Estimated by a model fitted to DFT

P63/mmc Ti(10-11) on R-3m Ti5Al2C3(0001) was studied in surrogate r²SCAN+rVV10, where its work of separation (WoS) equals 4.08 J/m^2.

Within surrogate r²SCAN+rVV10, rhombohedral AgScO2(0001) with a fcc Pt(111) overlayer (remark: this method failed a lab check: work of separation) is found to have a work of separation (WoS) of 1.91 J/m^2.

Within surrogate r²SCAN+rVV10, the O-terminated delafossite-type PtCoO2(0001)–Pt3Sn(111) interface (remark: this method has passed no lab check, and failed one on pairs that react) is found to have an interfacial cleavage energy of 2.72 J/m^2.

Within surrogate r²SCAN+rVV10, cubic ZnS(111)B with a tetragonal Bi2O2Te(101) overlayer is found to have a work of separation (WoS) of 0.94 J/m^2.